Machine-learning estimates for known or invented materials (not simulated directly).

With ML-r²SCAN, we obtain for monoclinic F2 H6 Hg1 N4 O8 in P2_1/c a band gap Eg neglecting spin-orbit coupling (r2SCAN) of 3.51 eV. Calculations on triclinic Ag1 As8 Cd3 Li1 Zr2 in P-1 with ML-r²SCAN yield a band gap Eg neglecting spin-orbit coupling (r2SCAN) of 0.37 eV.